C14H12O2Se in C2/c, No. 15
functional: ML-r2SCAN+rVV10
average electron effective mass: 4.6 m0

Ir2Mo3O12 in P213, No. 198
functional: ML-r2SCAN+U
average electron effective mass: 10.6 m0

O5SiTe in C2, No. 5
functional: ML-r2SCAN+rVV10, without spin-orbit coupling, over all directions
average electron effective mass: 0.60 m0

Cl6O8PSb4Sc in Pc, No. 7
functional: ML-r2SCAN+rVV10
average electron effective mass: 2.57 m0

CuF8Na2Th in I-4m2, No. 119
functional: ML-r²SCAN
average electron effective mass: 19.9 m0

FO3PRb2 in Pnma, No. 62
functional: ML-r²SCAN
average electron effective mass: 0.50 m0

Na3AlIn2Se6 in P4/mmm
functional: ML-r2SCAN+rVV10
average electron effective mass: 0.255 m0

CaHISe in P63mc, No. 186
functional: ML-r2SCAN+rVV10
average electron effective mass: 0.83 m0